README: all listed values are machine-learned estimates of what the stated method would give and should not be cited as calculations or measurements. Some random noise has been added.

We report the ML-predicted HSE06 pair binding energy (energy of the isolated neutral defects minus that of the neutral pair) for Pt on a host lattice site next to Y on the Si sublattice in Si (Fd-3m) as 1.95 eV.
The value we adopt for the ML-predicted HSE06 interstitial detachment energy (cost of moving the added interstitial far from the cluster, all species neutral) of a monovacancy with two As substituted in its first shell in silicon after capturing interstitial vanadium is 2.5 eV.
Based on ML-predicted HSE06, the interstitial-to-cluster binding energy for a single Mo interstitial bound to a vacancy whose nearest neighbours include three B in Ge (Fd-3m) (remark: all defects neutral) is estimated at 4.5 eV.
Property: defect-pair binding energy (all species neutral, positive for attraction); system: a complex of the Pd-on-Si substitution and H at an interstitial site at nearest-neighbour separation in SiGe, ordered as zinc blende (the real alloy is random); ML-predicted HSE06 value: 1.9 eV.
In ML-predicted HSE06, the binding energy of the added interstitial associated with the complex formed when an interstitial Pt atom joins a complex of one vacancy and four As on adjoining lattice sites in Ge (remark: all defects neutral) is 2.4 eV.
When the complex formed when the Ru_i defect joins the P4V complex in germanium is treated with ML-predicted HSE06, the neutral-interstitial binding energy is 3.9 eV.
For Sr occupying one Si site in the first coordination shell of one Br atom in place of a host Si atom in SiGe (F-43m), the neutral complex binding energy at the ML-predicted HSE06 level of theory is 1.5 eV.
The ML-predicted HSE06 functional places the defect-defect binding energy for SiGe, ordered as zinc blende (the real alloy is random) containing Ga occupying one Si site and a single Ag atom replacing Si as nearest neighbours (remark: all defects neutral) at -0.1 eV.
Method: ML-predicted HSE06; property: defect-defect binding energy; structure: an extra Nb atom between lattice sites immediately neighbouring a single La atom replacing Si in Si (remark: all defects neutral); value: 2.6 eV.
